Source of all values: a machine-learned model estimating the named method's output, not calculations or measurements. Some random noise has been added.

According to surrogate hybrid DFT (HSE06), the binding energy for neutral defects (energy cost of separating the pair) for Mn incorporated on the Al sublattice next to Se incorporated on the O sublattice (Mn(Al)–Se(O)) in θ-Al₂O₃ (C2/m) equals about 0.4 eV.
Result for a defect pair of a N interstitial and a S interstitial in zinc-blende boron nitride, surrogate hybrid DFT (HSE06) level, Eb (neutral pair from neutral constituents, energy released on pairing): 3.90 eV.
Our surrogate hybrid DFT (HSE06) estimate of the E_b for neutral defects (energy cost of separating the pair) for Y on Sr's site next to interstitial Cu in tetragonal SrTiO3 (I4/mcm) is about 1.0 eV.
Note on a defect pair of lithium on the cadmium site and hydrogen on the tellurium site in cubic cadmium telluride: pair binding energy (neutral pair from neutral constituents, energy released on pairing) with surrogate hybrid DFT (HSE06) is 1.1 eV.
Evaluating the binding energy (positive if they attract) (between neutral defects) for the tantalum interstitial complexed with the chromium interstitial in monoclinic gallia with surrogate hybrid DFT (HSE06) gives 0.1 eV.
Our surrogate hybrid DFT (HSE06) estimate of the binding energy of the complex (neutral defects, energy released on pairing) for a pair made of a Cu-for-Ga substitution and a Ta interstitial defect in beta-gallia is about 5.92 eV.
The surrogate hybrid DFT (HSE06) prediction for the pair stabilization energy (energy saved by combining two neutral defects into a neutral complex) of the nearest-neighbour configuration of one Hf atom adsorbed on the sheet and an extra S atom on the monolayer in MoTe₂ monolayer is 1.4 eV.
The binding energy (neutral pair from neutral constituents, isolated defects minus complex) that surrogate hybrid DFT (HSE06) assigns to a vacancy of Mo next to interstitial Zr in 2H-MoS2 (P63/mmc) is 5.90 eV.
The surrogate hybrid DFT (HSE06) prediction for the association energy (neutral pair from neutral constituents, isolated defects minus complex) of Nb on La's site next to interstitial H in rhombohedral LaAlO3 (R-3c) is 2.8 eV.
The association energy (neutral pair from neutral constituents, isolated defects minus complex) that surrogate hybrid DFT (HSE06) assigns to interstitial B next to interstitial F in zinc-blende AlAs (F-43m) is about 2.07 eV.
